These calculated values have been blurred a little, so none is exact

When interstitially diffusing La with charge +3 in Si2N2O (orthorhombic) is calculated with approximate r2SCAN, the long-range migration barrier (along [0 0 1]) is 2.39 eV.

We ran approximate r2SCAN on the +4 state of Hf_i in zinc-blende ZnS (remark: In r2SCAN a form with the displaced host atom further from the guest, or the host further rearranged, lies up to 0.3 eV below the lowest compact form) and found that its migration energy (in all three dimensions) is 1.34 eV.

We ran approximate HSE06 on interstitial B atoms [+1] in CdTe (zinc-blende) and found that its migration barrier (in all three dimensions) is 0.75 eV.

We ran approximate r2SCAN on Ga on interstitial sites, q = +3 in Y3Al5O12 (space group Ia-3d) (garnet) and found that its long-range migration barrier (in all three dimensions) is 1.35 eV.

When interstitial Zr in charge state +4 in rutile TiO2 is calculated with approximate r2SCAN (remark: In r2SCAN a form with the displaced host atom further from the guest, or the host further rearranged, lies up to 0.5 eV below the lowest compact form), the migration barrier (along [0 0 1]) is 1.26 eV.

When interstitial Ca, q = +2 in θ-Al2O3 is calculated with approximate r2SCAN, the migration energy (along [0 1 0]) is 0.93 eV.

We ran approximate r2SCAN on B migration by the interstitial mechanism in InGaZnO4 (space group P2/m) (ordered crystalline, charge +3) and found that its rate-limiting migration barrier (along [0 1 0]) is 1.35 eV.

When interstitially diffusing Mo [+2] in HfO2 (polar orthorhombic) is calculated with approximate r2SCAN (remark: If the spin changes on the way, to 2 unpaired electrons, the barrier in r2SCAN could be as low as 2.79 eV; If the spin changes on the way, to 2 unpaired electrons, the barrier in HSE06 could be as low as 2.98 eV), the hopping barrier for long-range diffusion (along [1 0 0]) is 2.49 eV.

We ran approximate r2SCAN on Sn_int^+4 in ZrO2 (monoclinic) and found that its long-range migration barrier (along [1 0 1]) is 1.97 eV.

When Fe interstitial with charge +1 in bulk 2H-WSe2 (unpaired electrons: 3) is calculated with approximate r2SCAN, the kinetic barrier to long-range diffusion (within the (0 0 1) plane) is 0.18 eV.

When migration of interstitial molybdenum in Ge (space group Fd-3m) (diamond-cubic, charge 0) is calculated with approximate HSE06 (remark: At the highest saddle the closed shell isn't the lowest electronic state; If the spin changes on the way, to 2 unpaired electrons, the barrier in r2SCAN in the smaller cell could be as low as 0.80 eV; If the spin changes on the way, to 4 unpaired electrons, the barrier in r2SCAN could be as low as 0.80 eV; If the spin changes on the way, to 4 unpaired electrons, the barrier in HSE06 could be as low as 0.87 eV), the migration barrier (in all three dimensions) is 1.61 eV.

We ran approximate r2SCAN on aluminum migration by the interstitial mechanism in InP (space group F-43m) (zinc-blende, charge +1) and found that its kinetic barrier to long-range diffusion (in all three dimensions) is 1.15 eV.

When P_i, q = +1 in SiO2 (α-quartz) is calculated with approximate HSE06 (remark: The lowest form's or the saddle's largest moves, in the smaller cell and then in HSE06, add up to over 0.8 Å, so HSE06's value is less sure), the diffusion barrier (along [0 0 1]) is 0.96 eV.

We ran approximate HSE06 on N atom at an interstitial site, q = -3 in ZrSiO4 (zircon-type) and found that its diffusion barrier (in all three dimensions) is 1.61 eV.

When Ga substituting Y and migrating via a Y vacancy carrying total charge -3 in bixbyite Y2O3 is calculated with approximate r2SCAN, the migration enthalpy (in all three dimensions) is 2.07 eV.

When Ni hopping via vacancies in Pt (space group Fm-3m) (fcc, on Pt's site, paired with a vacancy of Pt) is calculated with approximate r2SCAN, the migration barrier (in all three dimensions) is 1.32 eV.

We ran approximate r2SCAN on interstitially diffusing Al, q = +3 in In0.5Ga0.5As, with In and Ga in alternate (001) planes (the real alloy is mostly random) and found that its long-range migration barrier (within the (0 0 1) plane) is 0.95 eV.

When the Ti_Sc–V_Sc complex in charge state -2 in Sc2O3 (space group Ia-3) (bixbyite) is calculated with approximate HSE06, the migration energy (in all three dimensions) is 3.07 eV.

We ran approximate HSE06 on S_O + V_O complex with charge 0 in SnO (space group P4/nmm) (tetragonal) (remark: The lowest form's or the saddle's largest moves, in the smaller cell and then in HSE06, add up to over 0.8 Å, so HSE06's value is less sure) and found that its migration barrier (within the (0 0 1) plane) is 1.37 eV.